Machine-learning estimates, not calculations

We ran surrogate HSE06 on a complex of Sn replacing an Al atom and a Ti atom occupying an Al site in alpha-Al2O3 (space group R-3c) and found that its stabilization energy of the pair in Sn_Al(+1) + Ti_Al(+1) → Sn_Al–Ti_Al(+2) is -0.4 eV.

When one Na atom in an interstitial position and the Cu_i defect side by side in 4H-SiC is calculated with ML-estimated HSE06 (remark: shallow levels aren't counted), the transition level for +2/0 relative to the VBM is 2.12 eV.

When one Ta atom in place of a host Ga atom and B at a site normally held by Ga on neighbouring sites in zinc-blende GaAs is calculated with ML-predicted HSE06, the binding energy (positive if they attract) (Fermi level at the valence band's top) is -0.04 eV.

We ran surrogate HSE06 on the Be_Hf-Cu_i pair in monoclinic HfO2 (space group P21/c) and found that its neutral binding energy is 7.19 eV.

When the As_Si-Cr_i complex in silicon is calculated with surrogate HSE06 (remark: shallow levels aren't counted), the +2/+1 thermodynamic level (from VBM) is 0.61 eV.

We ran surrogate HSE06 on the Lu_Si-O_i complex in α-quartz SiO2 (space group P3221) and found that its binding energy of the pair in charge state -3 is -0.76 eV.

When a complex of substitutional Ag on the Ga sublattice and a Ga_i interstitial in β-Ga2O3 (space group C2/m) is calculated with surrogate HSE06 (remark: shallow levels aren't counted), the energy of the +2/+1 transition above the valence band top is 0.8 eV.

We ran surrogate HSE06 on Co at an interstitial site as a nearest neighbour of the Mg-on-Hf substitution in HfZrO4 (space group Pc) (an ordered alloy) and found that its binding energy (positive if they attract) (Mg_Hf(-2) + Co_i(-1) → Mg_Hf–Co_i(-3)) is 0.17 eV.

When S replacing an O atom next to a Ti atom occupying a Zr site in monoclinic ZrO2 (space group P21/c) is calculated with ML-HSE06 (remark: shallow levels aren't counted), the transition level above valence band (+6/+4) is 0.86 eV.

We ran ML-predicted HSE06 on a nearest-neighbor pair of Na in place of one B atom and Hf at a B site in h-BN and found that its Fermi-level-dependent binding energy at mid-gap is 2.48 eV.

When substitutional tungsten on the gallium sublattice beside fluorine in place of one nitrogen atom in wurtzite GaN (space group P63mc) is calculated with estimated HSE06, the binding energy of the neutral pair is 1.1 eV.